Surrogate-model predictions

## Pm-3m Na3OCl(100) on Pnma MgB4(101)
ML-estimated r²SCAN+rVV10 results
separation work: 2.09 J/m2